Neural-network predictions for known or invented materials.

Crystal  Symmetry  System  Functional  Remark  Transition level above valence band (+1/0) [eV]
FeSbSe  P2₁/c, no. 14  H interstitial (Hᵢ)  ML-r2SCAN with HSE06 band edges  further charges may be stable  0.90
CaF₂  Pnma, no. 62  Er replacing Ca (Er_{Ca})  ML-r2SCAN with HSE06 band edges  further charges may be stable; 4f levels left out  8.56
Si  Cmcm, no. 63  Li interstitial (Liᵢ)  ML-r2SCAN with HSE06 band edges  further charges may be stable  1.03
CuSi₂P₃  Cc, no. 9  S replacing P (S_{P})  ML-r2SCAN with HSE06 band edges  further charges may be stable  0.96
InGaTe₂  I4̄2d, no. 122  Mn replacing Te (Mn_{Te})  ML-r2SCAN+rVV10 with HSE06 band edges  further charges may be stable  0.12
SrFe₂S₄  I422, no. 97  Fe vacancy defect (Vac_{Fe})  ML-DFT-HSE06  further charges may be stable  0.78
α-HfNI  -  interstitial Hf (Hfᵢ)  ML-DFT-HSE06  further charges may be stable  2.18
Sr₃Al₃Ge₂AsO₁₄  P321, no. 150  Te replacing As (Te_{As})  ML-r2SCAN with HSE06 band edges  further charges may be stable  4.13